Rough figures, taken from calculations and perturbed at random

monoclinic ZrO2 (space group #14), F–Al defect pair (F_i–Al_Zr)
functional: approximate HSE06 hybrid DFT
remark: Al_Zr–F_i(0) can rearrange into a lower defect; Al_Zr–F_i can rearrange into a lower defect
transition level above valence band (0/-2): 2.8 eV

Ge (space group #227), Ag interstitial migration, diamond-cubic, charge state +1
functional: approximate HSE06 hybrid DFT
migration barrier (in all three dimensions): 0.69 eV

diamond (C), H–Al defect pair (H_i–Al_C)
functional: approximate HSE06 hybrid DFT
binding energy (positive if they attract) (Fermi level at the valence band's top): 1.97 eV

4H-SiC (space group #186), C–Si defect pair (C_i–Si_C)
functional: approximate HSE06 hybrid DFT
binding energy (positive if they attract) (between neutral defects): 1.22 eV

sphalerite ZnSe, Al–Al defect pair (Al_Zn–Al_Zn)
functional: approximate HSE06 hybrid DFT
remark: at or just beyond a band edge in HSE06
transition level above valence band (+2/0): 2.25 eV

rock-salt MgO, H–B defect pair (H_i–B_Mg)
functional: approximate HSE06 hybrid DFT
binding energy (positive if they attract) (B_Mg(+1) + H_i(+1) → B_Mg–H_i(+2)): 1.5 eV

wurtzite GaN (space group #186), vacancy–Sc defect pair (V_N–Sc_Ga)
functional: approximate HSE06 hybrid DFT
transition level above valence band (+2/+1): 0.39 eV

monoclinic Ga2O3, vacancy–Ge defect pair (V_O–Ge_Ga)
functional: approximate HSE06 hybrid DFT
binding energy (positive if they attract) (between neutral defects): 0.31 eV

HfO2 (space group Pca21), Al on Hf's site next to interstitial H
functional: approximate HSE06 hybrid DFT
binding energy (positive if they attract) (Fermi level at mid-gap): 0.35 eV

ordered Hf0.5Zr0.5O2 (space group #7), N–La defect pair (N_O–La_Hf), chemically ordered alloy
functional: approximate HSE06 hybrid DFT
remark: La_Hf–N_O(+4) has rearranged away from the named sites; La_Hf–N_O(+4) may not be converged
transition level above valence band (+4/+2): 1.6 eV

ZrSiO4 (space group I41/amd), Ti migration by the interstitial mechanism, zircon-type, charge +4
functional: approximate r2SCAN meta-GGA
remark: In r2SCAN a form with the displaced host atom further from the guest, or the host further rearranged, lies up to 0.6 eV below the lowest compact form
migration barrier (along [0 0 1]): 0.64 eV

h-BN (space group P63/mmc), B on N's site next to Be on B's site
functional: approximate HSE06 hybrid DFT
remark: B_N–Be_B(+3) may not be converged; B_N–Be_B(+1) may not be converged
transition level above valence band (+3/+1): 1.51 eV

hafnon (HfSiO4), Ti–Si defect pair (Ti_Hf–Si_Hf)
functional: approximate HSE06 hybrid DFT
transition level above valence band (+1/0): 1.12 eV

cubic Sc2O3 (space group Ia-3), Al on Sc's site next to a vacancy of O
functional: approximate HSE06 hybrid DFT
transition level above valence band (+1/0): 4.41 eV

SiGe (space group F-43m), vanadium migration by the interstitial mechanism, ordered zinc-blende, charge 0, unpaired electrons: 1
functional: approximate r2SCAN meta-GGA
remark: If the spin changes on the way, to 5 unpaired electrons, the barrier in r2SCAN could be as low as 0.89 eV; If the spin changes on the way, to 5 unpaired electrons, the barrier in HSE06 could be as low as 0.68 eV; If the spin changes on the way, to 3 unpaired electrons, the barrier in r2SCAN could be as low as 1.07 eV; If the spin changes on the way, to 3 unpaired electrons, the barrier in HSE06 could be as low as 0.86 eV
migration barrier (in all three dimensions): 1.8 eV

Ru (space group P63/mmc), F migration by the interstitial mechanism, hcp
functional: approximate r2SCAN meta-GGA
migration barrier (along [0 0 1]): 0.44 eV

2H-MoS2, Ti–O defect pair (Ti_Mo–O_S)
functional: approximate HSE06 hybrid DFT
transition level above valence band (0/-1): -0.11 eV

zinc-blende InP, vacancy–N defect pair (V_In–N_P)
functional: approximate HSE06 hybrid DFT
remark: N_P–v_In(+3) can rearrange into a lower defect; the host may rearrange around N_P–v_In(+3); N_P–v_In(+1) can rearrange into a lower defect; the host may rearrange around N_P–v_In(+1); N_P–v_In can rearrange into a lower defect
transition level above valence band (+3/+1): 1.11 eV

diamond cubic Si, Al–vacancy pair (V_Si–Al_Si)
functional: approximate HSE06 hybrid DFT
transition level above valence band (+1/0): -0.15 eV

GaP (space group F-43m), Cl migration by the interstitial mechanism, zinc-blende, charge +1
functional: approximate HSE06 hybrid DFT
migration barrier (in all three dimensions): 0.77 eV

alpha-Al2O3, Zn–Si defect pair (Zn_Al–Si_Al)
functional: approximate HSE06 hybrid DFT
binding energy (positive if they attract) (Si_Al(+1) + Zn_Al(+1) → Si_Al–Zn_Al(+2)): -0.1 eV

rutile SnO2, Zn–Nb defect pair (Zn_Sn–Nb_Sn)
functional: approximate HSE06 hybrid DFT
transition level above valence band (0/-1): 1.07 eV

CdTe (space group F-43m), Cu migration by the interstitial mechanism, zinc-blende, charge +1
functional: approximate HSE06 hybrid DFT
migration barrier (in all three dimensions): 0.81 eV

Si2N2O (space group Cmc21), Al on Si's site next to Al on Si's site
functional: approximate HSE06 hybrid DFT
transition level above valence band (-1/-2): 1.72 eV